Approximate values from a learned model.

[ML-r2SCAN+rVV10] single-layer α-In₂Se₃ (tetrahedral In down) contacted by Re(0001): unrelaxed work of separation = 3.0 J/m²
[ML-r2SCAN+rVV10] single-layer ZrS₂ contacted by Mg(0001): unrelaxed work of separation = 1.1 J/m²
[ML-r2SCAN+rVV10] single-layer MoS₂ contacted by TaS₂: unrelaxed work of separation = 0.3 J/m²
[ML-r2SCAN+rVV10] monolayer SnSe2 on Al(111): unrelaxed work of separation = 4.9 J/m²
[ML-r2SCAN+rVV10] single-layer InSe contacted by Pb(100): unrelaxed work of separation = 0.3 J/m²
[ML-r2SCAN+rVV10] monolayer SnS2 on Al(110): unrelaxed work of separation = 7.6 J/m²
[ML-r2SCAN+rVV10] single-layer SnS contacted by NbS₂: unrelaxed work of separation = 0.5 J/m²
[ML-r2SCAN+rVV10] single-layer InSe contacted by Mo(110): unrelaxed work of separation = 4.1 J/m²
[ML-r2SCAN+rVV10] monolayer MoSi2N4 on WSi2(110): unrelaxed work of separation = 0.4 J/m²
[ML-r2SCAN+rVV10] monolayer MoSi2N4 on TiC(100): unrelaxed work of separation = 0.4 J/m²
[ML-r2SCAN+rVV10] single-layer BiOI contacted by NiSi₂(111): unrelaxed work of separation = 0.3 J/m²
[ML-r2SCAN+rVV10] single-layer PtS₂ contacted by VTe₂: unrelaxed work of separation = 0.3 J/m²
[ML-r2SCAN+rVV10] single-layer PtS₂ contacted by Pd(111): unrelaxed work of separation = 1.8 J/m²
[ML-r2SCAN+rVV10] single-layer arsenene contacted by Ru(10-11): unrelaxed work of separation = 2.9 J/m²
[ML-r2SCAN+rVV10] single-layer GeSe contacted by Pd(110): unrelaxed work of separation = 3.5 J/m²
[ML-r2SCAN+rVV10] monolayer Bi2Se3 on ZrSiS: unrelaxed work of separation = 0.3 J/m²
[ML-r2SCAN+rVV10] single-layer h-BN contacted by TiN(110): unrelaxed work of separation = 0.7 J/m²
[ML-r2SCAN+rVV10] single-layer GaTe contacted by Ag(110): unrelaxed work of separation = 0.6 J/m²
[ML-r2SCAN+rVV10] single-layer PdS₂ contacted by Ta₂Se: unrelaxed work of separation = 0.3 J/m²
[ML-r2SCAN+rVV10] monolayer SnSe on NbS2: unrelaxed work of separation = 0.5 J/m²
[ML-r2SCAN+rVV10] single-layer MoS₂ contacted by Zr(0001): unrelaxed work of separation = 3.0 J/m²
[ML-r2SCAN+rVV10] single-layer ZrS₃ contacted by Ir(111): unrelaxed work of separation = 2.0 J/m²
[ML-r2SCAN+rVV10] single-layer MoSi₂N₄ contacted by ZrC(100): unrelaxed work of separation = 0.4 J/m²
[ML-r2SCAN+rVV10] single-layer GeS contacted by Ni(100): unrelaxed work of separation = 3.5 J/m²
[ML-r2SCAN+rVV10] single-layer MoSSe (Se side down) contacted by Cu₃Au(111): unrelaxed work of separation = 0.7 J/m²
[ML-r2SCAN+rVV10] monolayer WSSe (S side down) on Al(111): unrelaxed work of separation = 0.4 J/m²
[ML-r2SCAN+rVV10] monolayer SnSe on TaC(100): unrelaxed work of separation = 0.9 J/m²
[ML-r2SCAN+rVV10] single-layer WS₂ contacted by Ta(110): unrelaxed work of separation = 1.8 J/m²
[ML-r2SCAN+rVV10] single-layer WSSe (Se side down) contacted by Al(110): unrelaxed work of separation = 0.5 J/m²
[ML-r2SCAN+rVV10] monolayer PbI2 on Y(0001): unrelaxed work of separation = 3.1 J/m²
[ML-r2SCAN+rVV10] monolayer SnSe2 on Pb(111): unrelaxed work of separation = 0.6 J/m²
[ML-r2SCAN+rVV10] monolayer Bi2Te3 on Ru(10-10): unrelaxed work of separation = 3.3 J/m²